Please note that all values here are machine-learned estimates of the indicated method's results, not actual calculations or measurements. Some random noise has been added.

Entry for the Fe_i defect attached to the vacancy-dopant cluster N2V in Si (remark: all defects neutral): surrogate HSE06 interstitial trapping energy = 1.7 eV.
Property: best-site segregation energy (interface minus semiconductor interior); system: one Te atom in place of a host Si atom at the junction of amorphous Ga2O3 and Si(001) (remark: an idealized interface; a learned potential made the glass); surrogate r2SCAN value: about -0.89 eV.
Surrogate HSE06 predicts the pair binding energy (energy of the isolated neutral defects minus that of the neutral pair) for the nearest-neighbour configuration of a single W interstitial and Ca substituting for Si in SiGe, ordered as zinc blende (the real alloy is random) to be about 1.9 eV.
With exchange and correlation described by surrogate HSE06, the pair stabilization energy (energy saved by combining two neutral defects into a neutral complex) for Na on the Si sublattice as a nearest neighbour of the Au_i defect in silicon is 3.3 eV.
At the surrogate HSE06 level, the association energy (energy released on pairing, with all species neutral) for interstitial C immediately neighbouring a single C atom replacing O in polar orthorhombic HfO2 is 3.7 eV.
In the case of a vacancy on the N sublattice in the first coordination shell of one Mg atom in place of a host B atom in bulk hexagonal BN, the complex binding energy (sum of the two neutral formation energies minus that of the neutral pair) from surrogate HSE06 is 5.63 eV.
Property: binding energy (drop in energy from two distant neutral defects to one neutral pair); system: Cu on a host lattice site directly beside the As_Ge substitutional defect in germanium; surrogate HSE06 value: 1.5 eV.
